{"compound": "amorphous Ge16Te13Se71", "method": "ML-r2SCAN+rVV10", "remark": "a learned potential made the glass", "E-modulus [GPa]": 13.9}